Properties predicted by machine learning for materials that may not exist (not first-principles results).

| Crystal | Space group | Case | Method | Remark | Result |
|---|---|---|---|---|---|
| ZrO2 covered by Ta3Zn | - | - | ML-r2SCAN meta-GGA | a learned potential made the glass | unrelaxed W_sep 2.65 J/m² |
| MgAu(110) deposited on Bi2In4S9(001) | - | - | ML-r2SCAN+rVV10 with HSE06 band edges | this method failed a lab check | n-type Schottky barrier height 0.40 eV |
| orthorhombic C4H7N2O3PCu | No. 19 | - | ML-r2SCAN+rVV10 | - | electron band mass 20.9 m_0 |
| orthorhombic Ba8Sr3Ca8Y3 | No. 70 | - | ML-r2SCAN meta-GGA | - | bulk elastic modulus 13.1 GPa |
| 1L InSe supported on VTe2 | - | - | ML-r2SCAN+rVV10 with HSE06 band edges | this method failed a lab check | n-type Schottky barrier height 0.78 eV |
| Sb | R-3m | dilute Si solute | ML-r2SCAN+rVV10 | - | solution energy referenced to the solute's elemental chemical potential 0.69 eV |
| 1L GaTe supported on In(001) | - | - | ML-r2SCAN+rVV10 | - | unrelaxed work of adhesion 0.31 J/m² |
| TlTiTaO6 | P312 | - | ML-r2SCAN meta-GGA | - | modulus of rigidity 63 GPa |